Estimates, from a fitted model

For each compound: ML-estimated atomic volume Ω [Å³]; ML-estimated bulk modulus [gigapascals]; ML-estimated Debye temperature Θ_D [K]
AsCo3 (P4/mmm): 11.99 150 360
F3KMoO2: 15.74 22 240
HfHg2: 20.5 100 190
NdCd3: 24.1 58 200
NdMn2: 19.20 63 230
Cs2S8Sn3Zn: 29.1 22 190
Cs2InBr5: 37.8 11 110
YNi2Ge2: 16.02 120 350
BaCu2Sn2: 23.4 56 240
Al0.5In0.5N: 12.63 170 560
Ba(GeCa)2: 30.3 38 260
ScMg2: 23.2 51 390
Na4H2AsBr6O13: 16.14 21 220
Al0.07Ga0.93N: 11.46 200 640
Ag7I3NF2 (P-1): 21.8 39 120
SrCrF5: 14.09 58 380
FeH5O4Si5: 13.71 29 410
GeOs: 14.63 190 280
NaPbP3O9: 13.24 51 360
Rb6PtSe4 (P6_3mc): 35.3 21 150
K3YSi2O7: 15.37 75 460
Sr4SbAsO: 28.8 48 260
Lu2Y17: 32.7 42 220
VSi7AsH5: 15.49 46 420